{"formula": "Ba2 O16 Zr7", "sg": "R3̄, #148", "case": "Br_{O}, growth conditions most conducive to defect formation", "xc": "ML-r2SCAN with HSE06 band edges", "remark": "further charges may be stable", "formation energy ΔE_f with the Fermi level at the center of the bandgap [eV]": 1.6}
{"formula": "YNbO4", "sg": "C2/c", "case": "interstitial Si", "xc": "an ML model of the study of a defect (r2SCAN, against HSE06's band edges)", "remark": "further charges may be stable", "defect formation energy at mid-gap under the most favorable growth conditions [eV]": 0.4}